Learned estimates of DFT results (not simulated directly):

## Sc6NiIr5 (space group C2/m)
ML-r²SCAN results
predicted band gap: 0.00 eV

## Cs2AgCuBr4 (space group Pmn21)
ML-r2SCAN+rVV10 results
hole mass: 4.6 m_e

## β-Al1.5In0.5O3/β-Al0.75In0.25GaO3 on β-Al0.75In0.25GaO3(001)
an ML model of a dielectric-dependent hybrid+SOC results
remark: this method failed a lab check
electron barrier from the first layer into the second: -0.36 eV

## HfO$_{2}$-GeO$_{2}$-ZnO glass (molar ratio 53:25:22)
ML-r²SCAN results
remark: a learned potential made the glass
static dielectric constant: 15.0

## Cr$_{2}$Ag$_{2}$O$_{7}$ (space group P$\bar{1}$), ($\bar{1}$11)-oriented surface
ML-r²SCAN results
surface energy: 0.25 J/m²

## Au$_{2}$Pd$_{7}$Lu$_{3}$ (space group P4/mmm)
ML-r2SCAN+rVV10 results
predicted band gap: 0.00 eV

## Pnma NdScO3(101) on R3m MoS2(0001)
ML-r2SCAN+rVV10 with HSE06 band edges results
remark: 4f levels left out
valence offset (film less substrate): -0.48 eV

## Ga2Mo2SeO12 (space group Pnma)
ML-r²SCAN results
bulk modulus: 56 GPa